Ru(11-20) contact to WSi2N4 monolayer
functional: ML-r2SCAN+rVV10
unrelaxed interfacial cleavage energy: 0.87 J/m2

Mo(111) contact to MoTe2 monolayer
functional: ML-r2SCAN+rVV10
unrelaxed interfacial cleavage energy: 1.66 J/m2

Mo(111) contact to PtTe2 monolayer
functional: ML-r2SCAN+rVV10
unrelaxed interfacial cleavage energy: 2.62 J/m2

monolayer GaSe on Ta(111)
functional: ML-r2SCAN+rVV10
unrelaxed interfacial cleavage energy: 5.28 J/m2

Pt3Sn(111) contact to MoTe2 monolayer
functional: ML-r2SCAN+rVV10
unrelaxed interfacial cleavage energy: 1.14 J/m2

monolayer HfSe2 on RhTe2
functional: ML-r2SCAN+rVV10
unrelaxed interfacial cleavage energy: 0.28 J/m2

monolayer PdSe2 on Pd(110)
functional: ML-r2SCAN+rVV10
unrelaxed interfacial cleavage energy: 1.90 J/m2

Td-MoTe2 contact to WSi2N4 monolayer
functional: ML-r2SCAN+rVV10
unrelaxed interfacial cleavage energy: 0.27 J/m2

monolayer GeS on In(101)
functional: ML-r2SCAN+rVV10
unrelaxed interfacial cleavage energy: 0.49 J/m2

Fe(110) contact to ZrSe2 monolayer
functional: ML-r2SCAN+rVV10
unrelaxed interfacial cleavage energy: 1.62 J/m2

ZrSiS contact to Bi2Se3 monolayer
functional: ML-r2SCAN+rVV10
unrelaxed interfacial cleavage energy: 0.30 J/m2

RuAl(110) contact to Bi2Se3 monolayer
functional: ML-r2SCAN+rVV10
unrelaxed interfacial cleavage energy: 3.25 J/m2

Fe(110) contact to WSSe monolayer (S side down)
functional: ML-r2SCAN+rVV10
unrelaxed interfacial cleavage energy: 1.40 J/m2

TaN(100) contact to ZrSe3 monolayer
functional: ML-r2SCAN+rVV10
unrelaxed interfacial cleavage energy: 3.01 J/m2

monolayer Bi2Se3 on Cd(10-10)
functional: ML-r2SCAN+rVV10
unrelaxed interfacial cleavage energy: 0.45 J/m2

Ta(110) contact to h-BN monolayer
functional: ML-r2SCAN+rVV10
unrelaxed interfacial cleavage energy: 0.32 J/m2